Estimates, from a fitted model

For each compound: ML-estimated bandgap [eV]; ML-estimated heat conductivity [W/(m K)]
Nb2Tl4O11 is 2.45 2.47
La₃CoAl₀.₇In₀.₃S₇ is 1.72 1.22
TiAg₆S₅ is 1.28 0.315
Ba2AsClO4 is 5.03 1.87
Sm₁.₆₉Sn₀.₃₁O₃ is 4.71 2.17
HoZnP₀.₉₉As₀.₀₁O is 2.04 3.66
AsSeCl₀.₇₅I₀.₂₅ is 1.97 0.98
CsNa₂AuO₂ is 2.29 0.88